According to ML-DFT-r2SCAN, amorphous Zn17.2Ge10.5Ta9.7O62.5 (remark: a learned potential made the glass) has a static dielectric constant of 13.
According to ML-RPBE, the (115) surface of AcPd15In4 (space group P4/mmm) has an adsorption energy of CH3 by RPBE of 0.9 eV.
According to ML-r2SCAN on a learned potential's paths, Mg_{i} diffusion in anticotunnite Mg2Si (path: the easiest) has a migration barrier of 0.1 eV.
According to ML-DFT-r2SCAN, the rhombohedral W3MoNiIn (01-18) surface (space group R-3m, no. 166) has an adsorption energy of OOH by r2SCAN of 2.2 eV.
According to ML-r2SCAN with hybrid band edges, amorphous Nd0.8Ta0.2O1.03N0.44 on GaN (remark: a learned potential made the glass; this method failed a lab check; 4f levels left out) has an electron barrier of 1.0 eV.
According to ML-DFT-r2SCAN, Mo3S4 in contact with InGaP2(110) has an interface energy of 0.7 J/m².
At the ML-RPBE level, the orthorhombic RuSi2 (010) surface (space group Pnnm, no. 58) shows an adsorption energy of H by RPBE of -0.3 eV.
According to ML-r2SCAN+U, the spinel Cr2CaO4 (100) surface has an ionization potential of 4.1 eV.
At the ML-r2SCAN+rVV10 level, monoclinic NpSr3Ba3Rb3S10 (space group C2/m, no. 12) shows a formation energy of -2.1 eV/atom.
At the ML-HSE06+SOC level, the InAs/Al0.875In0.125Sb heterojunction on a (001) In0.34Al0.66As substrate (remark: this method failed a lab check) shows a hole barrier from the first layer into the second of -0.5 eV.
According to ML-r2SCAN+rVV10, amorphous As54Bi18S28 (remark: a learned potential made the glass) has a density of 4.9 g/cm³.
At the ML-r2SCAN+rVV10 level, tetragonal InRu2Ta2Sb (space group P-4m2, no. 115) (temperature: 300) shows a mean lattice thermal conductivity with one isotope of each element at 300 K by the Boltzmann equation in r2SCAN of 16 W/(m K).